# Approximate values from a learned model for possibly hypothetical materials

crystal  space group  system  method  remark  result
Cu2GeSTe2 (010) surface  Cc  -  ML-r²SCAN  -  surface energy 0.35 J/m2
amorphous SiO2/HfO2 with an oxide layer of 75% V and 25% Tm  -  -  ML-r²SCAN  a learned potential made the glass; this method failed a lab check; the HfO2 is largely crystalline  threshold shift -0.159 V
amorphous Sb58Sc42 oxide  -  -  ML-r²SCAN  a learned potential made the glass  formation energy -2.45 eV/atom
Hf2Ir2PtSbSnTeV  Cm  -  ML-r²SCAN  -  bulk modulus 156 GPa
In2La4N  I4_1/amd  paired In-on-La and La-on-In antisites, charge: 0  ML-r²SCAN  -  energy to exchange two nearby atoms 2.58 eV
NiSi2/F-terminated diamond (111) interface  -  -  ML-r2SCAN with HSE06 band edges  this method failed a lab check  electron barrier 1.08 eV
amorphous Ge53Ga17Se30  -  -  ML-r2SCAN+rVV10  a learned potential made the glass  Young's modulus 62 GPa
LaO8P2V  C2/m  -  ML-HSE  -  estimated band gap 3.30 eV
rock-salt NdN (100) on top of cubic HfN (100)  -  -  ML-r2SCAN+rVV10  this method failed a lab check  work of separation 1.66 J/m²
Hf  P6/mmm  dilute Mn impurity  ML-r²SCAN  -  heat of solution from its element 0.48 eV
Bi3O7W  C2  -  ML-r²SCAN  -  mean electron mass 1.49 m_e
Sr0.5Pb0.5TiO3/Sr0.5Pb0.5HfO3 on KNbO3(001)  -  -  an ML model of a dielectric-dependent hybrid+SOC  this method failed a lab check  electron barrier from the first layer into the second 1.06 eV
AgO2Rh  R-3m  -  ML-r²SCAN  without LO-TO splitting  top optical phonon 614 cm-1
IrO2 (110)/monolayer Sb2Te3 junction  -  -  ML-r2SCAN+rVV10 with HSE06 band edges  this method failed a lab check  electron barrier 0.07 eV
Ba2LaO11Ta3 (001) surface  Immm  -  ML-r²SCAN  -  ionization energy 5.88 eV
O2Ti  P2_1/c  Al at the Ti position  ML-HSE  further charges may be stable  transition level above valence band (0/-1) 0.58 eV
Al2Te2Y7  Imm2  -  ML-r²SCAN  -  shear modulus 33.2 GPa
ordered KGa0.5Al0.5Se2  C2/c  Se on the K site  ML-DD-RSH-CAM  further charges may be stable  transition level above valence band (+1/0) 1.21 eV
amorphous Te0.58As0.28Sb0.14  -  -  ML-HSE  a learned potential made the glass  estimated gap without tail states 1.26 eV
Fr2Pb(SO4)2  R-3m  -  ML-r²SCAN  -  energy of formation -1.81 eV/atom
InLuO6Re  C2  -  ML-HSE  -  electronic permittivity 5.15
cubic ZnS (110) on top of monoclinic ZnV2O6 (201)  -  -  ML-r2SCAN+rVV10  this method failed a lab check  work of separation 0.47 J/m²
Y0.5Bi0.5Sc0.75Lu0.25O3/La0.5Y0.5Ga0.25Sc0.75O3 on KNbO3(001)  -  -  an ML model of a dielectric-dependent hybrid+SOC  this method failed a lab check  hole barrier from the first layer into the second 0.99 eV
Cu8La6Sn7Zr3  P4mm  -  ML-r²SCAN  -  shear modulus 41.9 GPa